Machine-learning estimates, not calculations

- diamond-cubic Ge (space group Fd-3m), Ba on Ge's site next to S on Ge's site: ML-estimated HSE06 binding energy (positive if they attract) (Ba_Ge(0) + S_Ge(+2) → Ba_Ge–S_Ge(+2)) 1.82 eV
- sapphire (alumina), B_Al–S_O: surrogate HSE06 binding energy (positive if they attract) (B_Al(-2) + S_O(0) → B_Al–S_O(-2)) 1.46 eV
- hafnium silicate (HfSiO4) (space group I41/amd), I_O–Y_Hf: estimated HSE06 binding energy (positive if they attract) (between neutral defects) 6.33 eV
- HZO (HfZrO4) (space group Pc), La_Hf–Sc_Hf, alloy with ordered site occupancy: estimated HSE06 binding energy (positive if they attract) (La_Hf(-1) + Sc_Hf(-1) → La_Hf–Sc_Hf(-2)) -0.12 eV
- ferroelectric orthorhombic hafnium oxide, Be_Hf–W_Hf: surrogate HSE06 binding energy (positive if they attract) (Be_Hf(-2) + W_Hf(-6) → Be_Hf–W_Hf(-8)) -1.1 eV
- α-quartz SiO2 (space group P3221), P on O's site next to interstitial Cr: ML-estimated HSE06 (remark: shallow levels aren't counted) transition level above valence band (+1/0) 4.38 eV
- diamond cubic silicon, S_Si–Ni_i: ML-HSE06 (remark: shallow levels aren't counted) transition level above valence band (+1/0) 0.68 eV
- rutile GeO2 (space group P42/mnm), Ta on Ge's site next to Zn on Ge's site: surrogate HSE06 (remark: shallow levels aren't counted) transition level above valence band (+1/0) 0.39 eV